Estimates for ideal, clean interfaces

[ML-estimated r2SCAN+rVV10] CoPt(001)/indium phosphate (011) interface (remark: this method failed a lab check: work of separation): work of separation = 1.75 J/m²